Estimated by a model fitted to DFT

surrogate r2SCAN+rVV10 run on TiN (100) on PdHg (101) finished: work of separation per unit area = 1.5 J/m²
surrogate r2SCAN+rVV10 run on Fm-3m Ni(111) on Fddd SrN6(011) (remark: this method failed a lab check: work of separation) finished: work of separation per unit area = 0.68 J/m²
surrogate r2SCAN+rVV10 run on cubic PbTiO3 (100) on KCl (100) finished: work of separation per unit area = 0.41 J/m²
surrogate r2SCAN+rVV10 run on HfIr3 (111) on Hf2Ge (112) finished: work of separation per unit area = 4.67 J/m²
surrogate r2SCAN+rVV10 run on TaB2 (0001) on NiF2 (101) (remark: this method failed a lab check: work of separation) finished: work of separation per unit area = 1.55 J/m²
surrogate r2SCAN+rVV10 run on Ti3Al (0001) on InF3 (0001) (remark: this method failed a lab check: work of separation) finished: work of separation per unit area = 3.13 J/m²
surrogate r2SCAN+rVV10 run on Cu3Al (021) on Cu3Ge (001) finished: work of separation per unit area = 3.11 J/m²
surrogate r2SCAN+rVV10 run on TaS2 (0001) on CuCl (100) (remark: this method failed a lab check: work of separation) finished: work of separation per unit area = 0.66 J/m²
surrogate r2SCAN+rVV10 run on hexagonal YSi2 (10-11) on Co2Si (100) finished: work of separation per unit area = 3.92 J/m²
surrogate r2SCAN+rVV10 run on BaZnO2 (01-12) on InGaO3 (11-20) finished: work of separation per unit area = 1.78 J/m²
surrogate r2SCAN+rVV10 run on Cu2GeTe3 (010) on β-Co (111) finished: work of separation per unit area = 1.68 J/m²
surrogate r2SCAN+rVV10 run on AuSn4 (010) on HgIn (11-20) finished: work of separation per unit area = 0.95 J/m²
surrogate r2SCAN+rVV10 run on Pnma GdScO3(110) on Fm-3m Ba2MgWO6(111) finished: work of separation per unit area = 1.74 J/m²
surrogate r2SCAN+rVV10 run on In (110) on PbSe (100) (remark: this method failed a lab check: work of separation) finished: work of separation per unit area = 0.54 J/m²
surrogate r2SCAN+rVV10 run on MgSc2S4 (110) on SrO (100) finished: work of separation per unit area = 0.85 J/m²
surrogate r2SCAN+rVV10 run on Pt2Ge (10-10) on NdCd (110) finished: work of separation per unit area = 3.38 J/m²